Output of a DFT surrogate for possibly hypothetical materials (not calculations).

ML-hybrid DFT (HSE06) run on Sr2(H2PO3)2(C2O4) (#15) finished: clamped-ion dielectric permittivity ε(∞) = 2.52
ML-r2SCAN+U run on Co3Fe5Li6Ni3O19 (#6) finished: predicted band gap = 0.31 eV
ML-DFT (r2SCAN) run on largely disordered W3Sc on amorphous ZrO2 with 4.5 O/nm² between them (remark: a learned potential made the glass) finished: W_sep (unrelaxed) = 4.08 J/m²
ML-DFT (r2SCAN) run on ErGa2Ni3 (#189) finished: room-temperature resistivity = 23.9 micro-ohm cm
ML-hybrid DFT (HSE06) run on F7HgNb (#11), W_Nb (remark: further charges may be stable) finished: (1+/0) CTL above the VBM = 3.95 eV
ML-DFT (r2SCAN) run on Cu2KTe4 (#24) finished: predicted band gap = 0.00 eV
ML-DFT (r2SCAN) run on Ga2Al3Se4 (P21/c), (001) surface finished: surface energy σ = 0.14 J/m²
ML-r2SCAN+rVV10 run on MnP-structured PdSi (011)/Pb (001) interface (remark: this method failed a lab check) finished: work of separation = 1.31 J/m²
ML-DFT (r2SCAN) run on amorphous Zr74Ta26 oxide (remark: a learned potential made the glass) finished: static relative permittivity = 22.9
ML-DFT (r2SCAN) run on BiCsLi2S3 (#1) finished: ε(0) = 11.1
ML-DFT (r2SCAN) run on Co2TaTi (#59), (001) facet finished: electron work function = 4.38 eV
ML-DFT (r2SCAN) run on Te in Pt at 750 K finished: segregation free energy at grain boundaries (ΔF_seg) = -0.72 eV
ML-DD-RSH-CAM run on CsGd2LiO4 (#63), Mg_Gd (remark: further charges may be stable) finished: (0/1-) CTL above the VBM = 2.10 eV
ML-DFT (r2SCAN) run on Ca6O17P4Ra (#166), (11-20) facet finished: valence band maximum below the vacuum level = 4.12 eV
ML-DFT (r2SCAN) run on crystalline NbVC2 on amorphous Al2O3 (remark: a learned potential made the glass; this method failed a lab check) finished: effective gate work function φm,eff = 4.21 eV
ML-r2SCAN+rVV10 run on CsS8V5 (#12) finished: predicted band gap = 0.09 eV
ML-r2SCAN+U run on LuO16Tm3W4 (#1) finished: effective mass of a hole (m*h) = 6.4 m₀
ML-r2SCAN+rVV10 run on 1L SnO/In (101) interface finished: Wad (unrelaxed) = 0.37 J/m²
ML-r2SCAN+rVV10 run on C16H14Cu2Br2N4S2 (#14) finished: electron band mass = 6.2 m₀
ML-r2SCAN with HSE06's shift run on amorphous Si81Ti19 oxynitride with 29% N (remark: a learned potential made the glass; this method failed a lab check) finished: predicted Eg (Tauc) = 3.72 eV
ML-DFT (r2SCAN) run on Ti9S2 (I41/amd) finished: predicted band gap = 0.00 eV
ML-HSE06 + spin-orbit coupling run on InxAl1−xAs (x = 0.5)/AlAs1−xSbx (x = 0.75) interface on InAs(110) (remark: this method failed a lab check) finished: Ec(AlAs0.25Sb0.75) - Ec(In0.5Al0.5As) = 0.87 eV
ML-r2SCAN+rVV10 with HSE06 band edges run on P63/mmc GaS(0001) on F-43m ZnTe(110) finished: Ev(GaS) - Ev(ZnTe) = -0.72 eV
ML-DFT (r2SCAN) run on CI2N2Sr2 (#12), V_N^×, N-rich regime finished: formation enthalpy = 3.53 eV
ML-DFT (r2SCAN) run on Ge2Mg5 (#36) finished: ΔHf = -0.16 eV/atom
ML-DFT (r2SCAN) run on Ag2CdS4Ti (#121), (101) facet, from the bulk band edges finished: valence band maximum below the vacuum level = 6.09 eV
ML-DFT (r2SCAN) run on O17P8 (#11), (210) facet, from the bulk band edges finished: valence band maximum below the vacuum level = 7.66 eV
ML-DFT (r2SCAN) run on non-crystalline silicon magnesium lanthanum oxynitride (Mg/(Si+Mg+La) = 0.23, La/(Si+Mg+La) = 0.2, N/(N+O) = 0.38) (remark: a learned potential made the glass) finished: predicted energy gap including band tails = 3.19 eV
ML-DFT (r2SCAN) run on amorphous SiO2-Ta2O5-TiO2 (22 mol% Ta2O5 and 17.1 mol% TiO2, balance SiO2) (remark: a learned potential made the glass) finished: static relative permittivity = 9.0
ML-DFT (r2SCAN) run on O9Rb4Re2 (#4) finished: predicted band gap = 3.11 eV
ML-DFT (r2SCAN) run on a-Co0.64B0.36 (remark: a learned potential made the glass) finished: dens. = 7.89 g/cm^3
an ML model of the study of a defect (r2SCAN, against HSE06's band edges) run on BeO3Ru (#152), Ag_i (remark: further charges may be stable) finished: defect formation energy at mid-gap under the most favorable growth conditions = 5.50 eV